Estimates, from a fitted model

ML-estimated thermal conductivity [W/(m K)]
Mg8In3Si 34.0
Sc0.3Y0.7N (Fm-3m) 8.2
CuCr1.72Sn0.28S4 1.88
Cd0.97Cu0.03S 7.4
EuS3Ti 0.99
LaGa0.075As2Cu1.175 8.0
RbSn2Cl5 0.57
Cs4CaSeO6 0.67